* Nb3GaB2 (P63/mmc): ML-r2SCAN real part of the dielectric function at 633 nm 7.4